Estimates for ideal, clean interfaces

We ran surrogate r²SCAN+rVV10 on CsCl-type TbMg(100) deposited on rock-salt NiO(100) (remark: this method failed a lab check: work of separation) and found that its interface separation energy is 2.1 J/m^2.
We ran surrogate r²SCAN+rVV10 on cubic ThN(100) deposited on orthorhombic Ni3B(011) and found that its interface separation energy is 3.3 J/m^2.